A fitted model's guesses for real and hypothetical materials:

ML-DFT-r2SCAN predicts that orthorhombic CaZnAl (011) (Imma, orthorhombic) has a surface energy of 0.86 J/m².
ML-HSE06 + SOC predicts that an In0.25Ga0.75As0.3125Sb0.6875/InxAl1−xAs (x = 0.8125) heterostructure (substrate: GaSb(001)) (remark: this method failed a lab check) has a hole barrier from the first layer into the second of 0.51 eV.
ML-r2SCAN+rVV10 gives non-crystalline Ta0.53Hf0.47O2.265 (remark: a learned potential made the glass) a density of 8.46 g/cm³.
an ML model of the study of adsorption in HSE06+D4 (starting from r2SCAN's structures) predicts that cubic LiAu2Sn2 (210) (P-43m, cubic) has an adsorption energy of Cl by HSE06+D4 of -1.40 eV.
ML-DFT-r2SCAN gives a stack with a mixed oxide of molybdenum (50%) and ytterbium (50%) between amorphous SiO2 and amorphous HfO2 (remark: a learned potential made the glass; this method failed a lab check; the HfO2 is largely crystalline) a threshold shift of -0.122 V.
ML-r2SCAN+rVV10 gives non-crystalline Ge15S31Sb8Se46 (remark: a learned potential made the glass) a Young's modulus of 13.5 GPa.
ML-DFT-r2SCAN predicts that TiCu2Al deposited on AlSb(001) has an interface energy of 1.06 J/m².
an ML model of a dielectric-dependent hybrid + SOC predicts that β-Al0.75In0.25GaO3/β-Al1.5In0.5O3 on β-Al0.75Ga1.25O3(010) (remark: this method failed a lab check) has a hole barrier from the first layer into the second of 0.27 eV.